Estimated by a model fitted to DFT

Compound & Symmetry & System & Theory & Remark & Result \\
\hline
h-boron nitride & - & complex of a N vacancy and Na at an interstitial site & ML-estimated DFT-HSE06 & - & binding energy (($\mathrm{V_{N}}$–$\mathrm{Na_{i}}$)$^{+}$ formed from $\mathrm{V_{N}}^{0}$ + $\mathrm{Na_{i}}^{+}$, positive means attraction) 1.17 eV \\
cuprite cuprous oxide & - & migration of the Cd interstitial, neutral charge state & ML-predicted DFT-r2SCAN & - & migration barrier 0.39 eV \\
α-quartz SiO2 & P3221 & As on O's site next to Hf on Si's site & surrogate DFT-HSE06 & shallow levels aren't counted & charge-state transition level (2+/+) under the CBM 6.19 eV \\
sapphire (alumina) & - & complex of a Sr atom occupying an Al lattice site and a Ta atom occupying an Al lattice site & surrogate DFT-HSE06 & - & binding energy (E$_{F}$ at midgap, positive means attraction) 1.22 eV \\
beta-Ga2O3 & C2/m & P on O's site next to S on O's site & ML-predicted DFT-HSE06 & - & binding energy (neutral pair from neutral constituents, positive means attraction) 0.28 eV \\
2H-molybdenum disulfide & P6$_{3}$/mmc, #194 & complex of a La atom occupying a Mo lattice site and a Re atom occupying a Mo lattice site & ML-predicted DFT-HSE06 & - & binding energy (($\mathrm{La_{Mo}}$–$\mathrm{Re_{Mo}}$)$^{-}$ formed from $\mathrm{La_{Mo}}^{-}$ + $\mathrm{Re_{Mo}}^{0}$, positive means attraction) 0.11 eV \\
bixbyite In2O3 & Ia-3 & interstitial Cu next to interstitial Mn & estimated DFT-HSE06 & shallow levels aren't counted & charge-state transition level (3+/2+) referenced to the VBM 1.51 eV \\
baddeleyite-type hafnium oxide & - & complex of F at an interstitial site and Ni at an interstitial site & ML-estimated DFT-HSE06 & shallow levels aren't counted & charge-state transition level (+/0) referenced to the VBM 2.52 eV \\
wurtzite GaN & P63mc & O on N's site next to interstitial O & ML-DFT-HSE06 & - & binding energy (neutral pair from neutral constituents, positive means attraction) 1.36 eV \\
B4 zinc oxide & - & complex of a La atom occupying a Zn lattice site and a La atom occupying a Zn lattice site & surrogate DFT-HSE06 & - & binding energy (($\mathrm{La_{Zn}}$–$\mathrm{La_{Zn}}$)$^{2+}$ formed from $\mathrm{La_{Zn}}^{+}$ + $\mathrm{La_{Zn}}^{+}$, positive means attraction) -0.38 eV \\
4H-silicon carbide & P6$_{3}$mc, #186 & complex of a Pd atom occupying a C lattice site and a Sc atom occupying a Si lattice site & surrogate DFT-HSE06 & shallow levels aren't counted & charge-state transition level (−/2−) referenced to the VBM 2.52 eV \\
beta-silicon nitride & P6$_{3}$/m, #176 & complex of a Sn atom occupying a Si lattice site and a N vacancy & estimated DFT-HSE06 & - & binding energy (($\mathrm{Sn_{Si}}$–$\mathrm{V_{N}}$)$^{3+}$ formed from $\mathrm{Sn_{Si}}^{0}$ + $\mathrm{V_{N}}^{3+}$, positive means attraction) 0.86 eV \\
rhombohedral lanthanum aluminate & - & migration of the Ca interstitial, 2+ charge state & ML-DFT-r2SCAN & - & migration barrier 1.64 eV \\
monoclinic zirconia & P2$_{1}$/c, #14 & complex of a Be atom occupying a Zr lattice site and a Ga atom occupying a Zr lattice site & ML-predicted DFT-HSE06 & - & binding energy (neutral pair from neutral constituents, positive means attraction) 1.2 eV \\
orthorhombic nickel monosilicide & - & diffusion of Si-site Ag via Si vacancies & ML-DFT-r2SCAN & - & migration barrier 1.79 eV \\
tetragonal strontium titanate & I4/mcm, #140 & complex of a Ga atom occupying a Sr lattice site and a Si atom occupying a Ti lattice site & ML-DFT-HSE06 & shallow levels aren't counted & charge-state transition level (+/−) referenced to the VBM 3.2 eV \\